Calculated results with some random noise added

1. beta-Ga2O3 (C2/m), interstitial H next to interstitial O: approximate HSE06 E_bind (energy cost of separating the pair) for (H_{i}-O_{i})′ from H_{i}^• + O_{i}′′ 1.82 eV